Estimates for ideal, clean interfaces

Calculations on the Al(001)–CuAl2-type Ta2Si(101) interface with surrogate r2SCAN+rVV10 (remark: this method has passed no lab check, and failed one on pairs that react) yield a work of interfacial separation per unit area of 3.2 J/m^2.
Calculations on P6/mmm ScB2(11-20) on Cmcm TaB(010) with surrogate r2SCAN+rVV10 yield an interface separation energy of 4.4 J/m^2.
Calculations on a ZrB2(0001)/LaCd(100) stack with surrogate r2SCAN+rVV10 yield an interface separation energy of 3.9 J/m^2.
Calculations on a ZnGeO3(0001)/cubic CuI(111)B stack with surrogate r2SCAN+rVV10 yield an interface separation energy of 0.4 J/m^2.
With surrogate r2SCAN+rVV10, we obtain for a LaSn3(110)/Ca3AsN(100) stack (remark: this method failed a lab check: work of separation) an interface separation energy of 1.6 J/m^2.
With surrogate r2SCAN+rVV10, we obtain for Fm-3m Rh(100) on C2/m Ni3Sn4(001) an interface separation energy of 3.8 J/m^2.
Calculations on a ZnO(10-10)/MgSe(100) stack with surrogate r2SCAN+rVV10 yield an interface separation energy of 0.9 J/m^2.
With surrogate r2SCAN+rVV10, we obtain for a Na2Se(111)/CdTe(111)B stack an interface separation energy of 0.6 J/m^2.
Calculations on I4/mmm Ba2ZrS4(001) on Ia-3 In2O3(100) with surrogate r2SCAN+rVV10 yield an interface separation energy of 1.4 J/m^2.
With surrogate r2SCAN+rVV10, we obtain for Cmcm ScSi(010) on Ibam Ba2ZnBi2(011) (remark: this method failed a lab check: work of separation) an interface separation energy of 1 J/m^2.
With surrogate r2SCAN+rVV10, we obtain for a ScAl3(100)/NiAl(110) stack an interface separation energy of 2.8 J/m^2.
Calculations on an YSi(111)/ZrTe2(0001) stack with surrogate r2SCAN+rVV10 yield an interface separation energy of 0.8 J/m^2.
Calculations on the Ti(0001)–CrB-type YSi(111) interface with surrogate r2SCAN+rVV10 (remark: this method has passed no lab check, and failed one on pairs that react) yield a work of interfacial separation per unit area of 2.9 J/m^2.
Calculations on the RuAl(110)–X2 oxyorthosilicate-type Y2SiO5(−111) interface with surrogate r2SCAN+rVV10 (remark: this method failed a lab check: a work of adhesion's change between two substrates) yield a work of interfacial separation per unit area of 1.2 J/m^2.
With surrogate r2SCAN+rVV10, we obtain for Cmcm Hf3AlN(001) on Pnma PbCl2(100) (remark: this method failed a lab check: work of separation) an interface separation energy of 1.6 J/m^2.
Calculations on I4/mmm Sm2O2Te(103) on F-43m GaAs(110) with surrogate r2SCAN+rVV10 yield an interface separation energy of 0.6 J/m^2.
Calculations on the Ba(110)–B-ended aluminium diboride-type MgB2(0001) interface with surrogate r2SCAN+rVV10 (remark: this method has passed no lab check, and failed one on pairs that react) yield a work of interfacial separation per unit area of 2.9 J/m^2.
With surrogate r2SCAN+rVV10, we obtain for a RhTe(10-10)/Cu6Sn5(100) stack an interface separation energy of 1.4 J/m^2.
With surrogate r2SCAN+rVV10, we obtain for a Nb3Al2C(110)/SrY2O4(001) stack (remark: this method failed a lab check: work of separation) an interface separation energy of 1.7 J/m^2.
Calculations on a ZrSiSe(001)/MgSiAs2(001) stack with surrogate r2SCAN+rVV10 (remark: this method failed a lab check: work of separation) yield an interface separation energy of 0.5 J/m^2.
With surrogate r2SCAN+rVV10, we obtain for P-3m1 Ta2C(01-11) on Fd-3m YPt2(110) an interface separation energy of 3.6 J/m^2.
Calculations on a FeCo(110)/trigonal La2O3(01-11) stack with surrogate r2SCAN+rVV10 (remark: this method failed a lab check: work of separation) yield an interface separation energy of 1.4 J/m^2.
Calculations on a Hf5Si3(10-10)/Zn2V2O7(021) stack with surrogate r2SCAN+rVV10 (remark: this method failed a lab check: work of separation) yield an interface separation energy of 3.6 J/m^2.
With surrogate r2SCAN+rVV10, we obtain for a Co2B(211)/ErMg(100) stack an interface separation energy of 3.7 J/m^2.